Provenance: each value below was estimated by a machine-learned model emulating the named method, and none was calculated or measured. Some random noise has been added.

ML-predicted DFT (r2SCAN) puts the interfacial segregation energy (energy at the preferred interface site, taking the semiconductor interior as zero) for Se occupying one Si site at the interface of ScGe on Si(110) (remark: an idealized interface) at -2.9 eV.
ML-predicted DFT (r2SCAN) | the CaAl2 (relaxed from COD 1010450)/Si(100) interface with substitutional In on the Si site (remark: an idealized interface) | dopant segregation energy (best interface site relative to the semiconductor interior, negative if the interface is preferred) | about -1.59 eV
In the case of an extra Sc atom between lattice sites at the interface of Hf5Ga3 on SiGe(100) (remark: an idealized interface), the segregation energy (best interface site versus semiconductor bulk, negative values favour pile-up) from ML-predicted DFT (r2SCAN) is about -2.6 eV.
Using ML-predicted DFT (r2SCAN), we find that the dopant segregation energy for ZrIr2 on Si(100) with the Au interstitial at the interface (remark: an idealized interface) is -2.5 eV.
System: a substitutional Ga atom at the boundary between Ge(111) and a film of ZrMo2 (remark: an idealized interface); functional: ML-predicted DFT (r2SCAN); segregation energy (final minus initial energy as the dopant leaves the semiconductor interior for the best interface site): -0.7 eV.
The ML-predicted DFT (r2SCAN) functional places the segregation energy per atom (most stable interface position minus a position inside the semiconductor) for Te occupying one Ge site at the junction of Zr3Si2 (U3Si2 type) and Ge(110) (remark: an idealized interface) at -2.4 eV.
The bulk-to-interface transfer energy (dopant energy at the best interface site minus that in the semiconductor) that ML-predicted DFT (r2SCAN) assigns to a single Co interstitial at the boundary between Si(100) and a film of amorphous Ta0.6Si0.4O2.3 (remark: an idealized interface; a learned potential made the glass) is about -0.3 eV.
Entry for one Ti atom in an interstitial position at the Si(110) face beneath a layer of Zr5Ge3 (Mn5Si3 type) (remark: an idealized interface): ML-predicted DFT (r2SCAN) best-site segregation energy = about -2.27 eV.
With ML-predicted DFT (r2SCAN), the interface segregation energy (lowest-energy interface site minus semiconductor bulk site) for interstitial Ru sitting between the amorphous Dy0.6Hf0.4O1.7 film and the SiGe3(001) surface (remark: an idealized interface; a learned potential made the glass) is -1.5 eV.
As for the Nb_i defect at the Tm (hcp)/SiGe(110) interface (remark: an idealized interface), the segregation energy per dopant atom with ML-predicted DFT (r2SCAN) comes out at -2.06 eV.
Based on ML-predicted DFT (r2SCAN), the segregation energy (final minus initial energy as the dopant leaves the semiconductor interior for the best interface site) for the HfSi (FeB type)/Ge(110) interface with Se on the Ge sublattice (remark: an idealized interface) is estimated at about -3.0 eV.
The ML-predicted DFT (r2SCAN) prediction for the best-site segregation energy (interface minus semiconductor interior) of the Cu_i defect at the interface between ZrGe2 and Si(100) (remark: an idealized interface) is about -1.2 eV.
The ML-predicted DFT (r2SCAN) value of the segregation energy (minimum dopant energy over interface sites minus its energy within the semiconductor) for the B-on-Si substitution at the plane of contact between HfRu and Si(100) (remark: an idealized interface) is about -0.71 eV.
